Machine-learning estimates, not calculations

Within ML-r2SCAN+rVV10, CsCl-type PrCd(100) on a trigonal tantalum hemicarbide (0001) substrate is found to have a work of separation of 2.96 J/m^2.
Within ML-r2SCAN+rVV10, orthorhombic AuSn4(001) on a cubic ceria(111) substrate (remark: this method failed a lab check: work of separation) is found to have a work of separation of 0.92 J/m^2.